These calculated values have been blurred a little, so none is exact.

Note on the a-Al2O3–crystalline HfN interface, with 4.5 O/nm² at the interface (remark: a learned potential made the glass): unrelaxed work of separation with approximate r2SCAN meta-GGA is about 5.3 J/m².
If approximate r2SCAN meta-GGA is used for the a-HfO2–crystalline W3Ta interface (remark: a learned potential made the glass), the resulting unrelaxed work of separation is 3.5 J/m².
When Pd on amorphous SiO2 (remark: a learned potential made the glass) is treated with approximate r2SCAN meta-GGA, the unrelaxed work of separation is 0.66 J/m².
When the a-HfO2–Ni3Zr interface (remark: a learned potential made the glass) is treated with approximate r2SCAN meta-GGA, the unrelaxed work of separation is about 3.44 J/m².
Approximate r2SCAN+rVV10 unrelaxed work of separation for monolayer PbI2 on Au(111): about 0.35 J/m².
